According to ML-r2SCAN+rVV10 with HSE06 band edges, ML MoS2 supported on TaN(100) (remark: this method failed a lab check) has a Schottky barrier to the conduction band of 0.38 eV.
At the ML-r2SCAN+rVV10 with HSE06 band edges level, ML GaS supported on ZrSiTe (remark: this method failed a lab check) shows a Schottky barrier to the conduction band of 1.33 eV.
According to ML-r2SCAN+rVV10 with HSE06 band edges, ML WSSe (Se side down) supported on Cu3Au(111) (remark: this method failed a lab check) has a Schottky barrier to the conduction band of 0.91 eV.
According to ML-r2SCAN+rVV10 with HSE06 band edges, monolayer GeSe on Co(10-10) (remark: this method failed a lab check) has a Schottky barrier to the conduction band of 0.82 eV.
At the ML-r2SCAN+rVV10 with HSE06 band edges level, ML SnSe2 supported on TaN(110) (remark: this method failed a lab check) shows a Schottky barrier to the conduction band of 0.22 eV.
According to ML-r2SCAN+rVV10 with HSE06 band edges, monolayer WSi2N4 on NbSe2 (remark: this method failed a lab check) has a Schottky barrier to the conduction band of 2.36 eV.
According to ML-r2SCAN+rVV10 with HSE06 band edges, monolayer PtSe2 on ZrSiS (remark: this method failed a lab check) has a Schottky barrier to the conduction band of 0.83 eV.
According to ML-r2SCAN+rVV10 with HSE06 band edges, ML PtSe2 supported on Ni(111) (remark: this method failed a lab check) has a Schottky barrier to the conduction band of 1.12 eV.
According to ML-r2SCAN+rVV10 with HSE06 band edges, ML WSi2N4 supported on Cr(100) (remark: this method failed a lab check) has a Schottky barrier to the conduction band of 0.29 eV.
At the ML-r2SCAN+rVV10 with HSE06 band edges level, ML PdSe2 supported on Cu(100) (remark: this method failed a lab check) shows a Schottky barrier to the conduction band of 0.89 eV.
According to ML-r2SCAN+rVV10 with HSE06 band edges, ML GaSe supported on RuO2(110) (remark: this method failed a lab check) has a Schottky barrier to the conduction band of 2.09 eV.
According to ML-r2SCAN+rVV10 with HSE06 band edges, monolayer SnS2 on Mg(10-10) (remark: this method failed a lab check) has a Schottky barrier to the conduction band of 0.41 eV.
At the ML-r2SCAN+rVV10 with HSE06 band edges level, ML WS2 supported on RhTe2 (remark: this method failed a lab check) shows a Schottky barrier to the conduction band of 1.12 eV.
According to ML-r2SCAN+rVV10 with HSE06 band edges, ML BiOCl supported on Re(0001) (remark: this method failed a lab check) has a Schottky barrier to the conduction band of -0.35 eV.
At the ML-r2SCAN+rVV10 with HSE06 band edges level, ML HfS2 supported on In(101) (remark: this method failed a lab check) shows a Schottky barrier to the conduction band of 0.24 eV.
According to ML-r2SCAN+rVV10 with HSE06 band edges, monolayer SnS on Pt3Sn(111) (remark: this method failed a lab check) has a Schottky barrier to the conduction band of 1.07 eV.
At the ML-r2SCAN+rVV10 with HSE06 band edges level, ML PtS2 supported on PtTe (remark: this method failed a lab check) shows a Schottky barrier to the conduction band of 0.83 eV.
According to ML-r2SCAN+rVV10 with HSE06 band edges, monolayer phosphorene on Ni(100) (remark: this method failed a lab check) has a Schottky barrier to the conduction band of 0.52 eV.
According to ML-r2SCAN+rVV10 with HSE06 band edges, ML ZrSe3 supported on TiN(110) (remark: this method failed a lab check) has a Schottky barrier to the conduction band of 0.30 eV.
According to ML-r2SCAN+rVV10 with HSE06 band edges, monolayer InSe on Ti2CCl2 (remark: this method failed a lab check) has a Schottky barrier to the conduction band of 0.70 eV.
At the ML-r2SCAN+rVV10 with HSE06 band edges level, ML ZrSe3 supported on Cu3Au(111) (remark: this method failed a lab check) shows a Schottky barrier to the conduction band of 0.27 eV.
According to ML-r2SCAN+rVV10 with HSE06 band edges, monolayer ZrSe2 on ZrSiTe (remark: this method failed a lab check) has a Schottky barrier to the conduction band of 0.28 eV.
At the ML-r2SCAN+rVV10 with HSE06 band edges level, ML SnS supported on Zr(0001) (remark: this method failed a lab check) shows a Schottky barrier to the conduction band of 1.06 eV.
At the ML-r2SCAN+rVV10 with HSE06 band edges level, monolayer ZrSe2 on Ag(110) (remark: this method failed a lab check) shows a Schottky barrier to the conduction band of 0.22 eV.